These calculated values have been blurred a little, so none is exact

Calculations on migration of the He interstitial in polar orthorhombic hafnium oxide (#29) (neutral charge state) with approximate HSE06 hybrid DFT yield a ΔEm ([0 0 1] direction) of 1.36 eV.

Calculations on the (C_N–O_N) defect complex in wurtzite gallium nitride with approximate HSE06 hybrid DFT yield an E_bind (C_N (q = 0) + O_N (q = +1) -> (C_N-O_N) (q = +1), > 0 is attractive) of 0.06 eV.